ML-r2SCAN gives rhombohedral BaCa4Ni2 in R-3m an ε_2^inter(0.75 eV) of 43.0.

ML-r2SCAN gives rhombohedral CaMg9Sc6Cu2Sn5 in R3m an ε_2^inter(0.75 eV) of 29.1.

ML-r2SCAN gives orthorhombic Ti4ZnInHg4 in Cmmm an ε_2^inter(0.75 eV) of 35.6.

ML-r2SCAN predicts that tetragonal CaSc9Zn2 in I41/amd has an ε_2^inter(0.75 eV) of 50.6.